Surrogate-model predictions

ML-HSE06 run on InGaZnO4 [P2/m], nearest-neighbor pair of zinc substituting for oxygen and tantalum at an indium site, an ordered alloy finished: binding energy with pair and constituents neutral = 2.84 eV
estimated HSE06 run on zinc-blende SiGe [F-43m], Al_Ge-P_Si complex, an ordered alloy finished: energy released by the reaction Al_Ge(-1) + P_Si(+1) → Al_Ge–P_Si(0) = 0.68 eV
surrogate HSE06 run on Si2N2O, Cd_int^0, orthorhombic finished: migration barrier = 0.56 eV
ML-estimated HSE06 run on HfO2 [P21/c], -5 state of vacancy-mediated B_Hf (V_Hf partner), monoclinic finished: activation energy for migration = 2.33 eV
ML-HSE06 run on rutile (TiO2), complex of manganese on the titanium site and a vacancy on the titanium site finished: pair binding energy for a Fermi level at the host's own trapped hole's level = 0.28 eV
surrogate r2SCAN run on wurtzite BeO, Pd in interstitial configuration in the +1 charge state finished: energy barrier for diffusion (excluding formation) = 0.87 eV
ML-HSE06 run on monoclinic ZrO2, Mo at a site normally held by Zr directly beside the Ge_Zr substitutional defect finished: binding energy (positive if they attract) (between neutral defects) = 0.11 eV
ML-estimated HSE06 run on α-quartz SiO2, complex of a Sc_Si substitution and a vacant silicon site finished: binding energy evaluated at the conduction band's bottom = -1.42 eV
ML-estimated HSE06 run on β-Si3N4, complex of the C_N substitutional defect and Te at a site normally held by N at nearest-neighbour separation (remark: shallow levels aren't counted) finished: +1/0 level relative to the VBM = 1.69 eV
surrogate HSE06 run on α-Al2O3, interstitial fluorine beside calcium in place of one aluminum atom finished: binding energy (positive if they attract) (between neutral defects) = 1.33 eV
ML-estimated r2SCAN run on LiTaO3, Pt_int(+2), rhombohedral finished: energy barrier for diffusion (excluding formation) = 2.18 eV
ML-HSE06 run on rhombohedral LaAlO3, Ta at a site normally held by Al immediately neighbouring Si substituting for La (remark: shallow levels aren't counted) finished: 0/-1 level, VBM-referenced = 4.8 eV
estimated HSE06 run on wurtzite AlN, N vacancy next to the Fe_Al substitutional defect (remark: shallow levels aren't counted) finished: transition level above valence band (-1/-2) = 5.07 eV
surrogate HSE06 run on wurtzite GaN, beryllium atom at an interstitial site paired with a nitrogen interstitial (remark: shallow levels aren't counted) finished: transition level above valence band (+3/+2) = 0.14 eV
ML-HSE06 run on hexagonal BN, Zn at a site normally held by B and the B monovacancy on neighbouring sites finished: binding energy (positive if they attract) (Zn_B(0) + v_B(0) → Zn_B–v_B(0)) = 3.06 eV
surrogate r2SCAN run on CdTe [F-43m], interstitially diffusing Co [+3], zinc-blende finished: rate-limiting migration barrier = 0.72 eV
ML-HSE06 run on 4H-SiC, Cl at a site normally held by C directly beside one Sb atom in place of a host Si atom finished: binding energy of the pair in charge state +1 = 0.72 eV
estimated HSE06 run on Hf0.5Zr0.5O2 in hafnia's polar orthorhombic form, with Hf and Zr in alternate (001) planes, interstitial Be beside a Li_Zr substitution finished: binding energy for all-neutral constituents = 7.73 eV
surrogate HSE06 run on β-Ga2O3, Na_Ga substitution beside substitutional N on the O sublattice finished: energy gain upon N_O(+1) + Na_Ga(-1) → N_O–Na_Ga(0) = 1.75 eV
ML-predicted r2SCAN run on ZrN, substitutional Na on the Zr sublattice diffusing with a Zr vacancy, rock-salt finished: migration barrier = 3.58 eV
surrogate HSE06 run on zinc-blende GaP, O_P substitution beside niobium at a gallium site (remark: shallow levels aren't counted) finished: ε(+2/+1) referenced to the valence band edge = 0.34 eV
ML-HSE06 run on zinc-blende InP, interstitial F with the Li interstitial as its nearest neighbour finished: energy released by the reaction F_i(-1) + Li_i(+1) → F_i–Li_i(0) = 0.57 eV
ML-estimated HSE06 run on bixbyite Y2O3, nearest-neighbor pair of lutetium substituting for yttrium and lithium on the yttrium site (remark: shallow levels aren't counted) finished: thermodynamic charge transition level (0/-1) from the valence band = 1.26 eV
estimated HSE06 run on ZnO [P63mc], Cr_int in charge state 0, wurtzite finished: hopping barrier for long-range diffusion = 0.96 eV